monolayer SnSe on Al(100); ML-r2SCAN+rVV10 with HSE06 band edges (remark: this method failed a lab check); electron injection barrier: 0.7 eV
Mo(110) contact to monolayer GeSe; ML-r2SCAN+rVV10 with HSE06 band edges (remark: this method failed a lab check); electron injection barrier: 1.0 eV
As(011̄2) contact to monolayer GaTe; ML-r2SCAN+rVV10 with HSE06 band edges (remark: this method failed a lab check); electron injection barrier: 0.8 eV
Cd(101̄0) contact to monolayer ZrNCl; ML-r2SCAN+rVV10 with HSE06 band edges (remark: this method failed a lab check); electron injection barrier: 0.2 eV
VSe₂ contact to monolayer MoS₂; ML-r2SCAN+rVV10 with HSE06 band edges (remark: this method failed a lab check); electron injection barrier: 1.0 eV
monolayer PtS2 on NbN(100); ML-r2SCAN+rVV10 with HSE06 band edges (remark: this method failed a lab check); electron injection barrier: 0.9 eV
monolayer HfS2 on Ti(10-11); ML-r2SCAN+rVV10 with HSE06 band edges (remark: this method failed a lab check); electron injection barrier: 0.5 eV
RuAl(110) contact to monolayer WSSe (Se side down); ML-r2SCAN+rVV10 with HSE06 band edges (remark: this method failed a lab check); electron injection barrier: 1.0 eV
Au(110) contact to monolayer MoSSe (S side down); ML-r2SCAN+rVV10 with HSE06 band edges (remark: this method failed a lab check); electron injection barrier: 0.4 eV
CuZn(110) contact to monolayer PbI₂; ML-r2SCAN+rVV10 with HSE06 band edges (remark: this method failed a lab check); electron injection barrier: 0.3 eV
TiSe₂ contact to monolayer HfSe₂; ML-r2SCAN+rVV10 with HSE06 band edges (remark: this method failed a lab check); electron injection barrier: 0.7 eV
AuIn₂(111) contact to monolayer TiS₃; ML-r2SCAN+rVV10 with HSE06 band edges (remark: this method failed a lab check); electron injection barrier: 0.2 eV
Re(0001) contact to monolayer PtSe₂; ML-r2SCAN+rVV10 with HSE06 band edges (remark: this method failed a lab check); electron injection barrier: 1.0 eV
Cd(101̄0) contact to monolayer BiOCl; ML-r2SCAN+rVV10 with HSE06 band edges (remark: this method failed a lab check); electron injection barrier: -0.3 eV
PdTe₂ contact to monolayer PdS₂; ML-r2SCAN+rVV10 with HSE06 band edges (remark: this method failed a lab check); electron injection barrier: 0.7 eV
Mo(110) contact to monolayer antimonene; ML-r2SCAN+rVV10 with HSE06 band edges (remark: this method failed a lab check); electron injection barrier: 0.8 eV
monolayer HfSe2 on Al(111); ML-r2SCAN+rVV10 with HSE06 band edges (remark: this method failed a lab check); electron injection barrier: 0.2 eV
NiAl(110) contact to monolayer MoSe₂; ML-r2SCAN+rVV10 with HSE06 band edges (remark: this method failed a lab check); electron injection barrier: 0.7 eV
AuAl₂(111) contact to monolayer BiOBr; ML-r2SCAN+rVV10 with HSE06 band edges (remark: this method failed a lab check); electron injection barrier: -0.5 eV
monolayer antimonene on NbN(100); ML-r2SCAN+rVV10 with HSE06 band edges (remark: this method failed a lab check); electron injection barrier: 0.5 eV
PdBi₂ contact to monolayer PdS₂; ML-r2SCAN+rVV10 with HSE06 band edges (remark: this method failed a lab check); electron injection barrier: 0.4 eV
Bi(011̄2) contact to monolayer MoSi₂N₄; ML-r2SCAN+rVV10 with HSE06 band edges (remark: this method failed a lab check); electron injection barrier: 0.4 eV
Mo(100) contact to monolayer arsenene; ML-r2SCAN+rVV10 with HSE06 band edges (remark: this method failed a lab check); electron injection barrier: 1.1 eV
NiAl(110) contact to monolayer PtSe₂; ML-r2SCAN+rVV10 with HSE06 band edges (remark: this method failed a lab check); electron injection barrier: 1.0 eV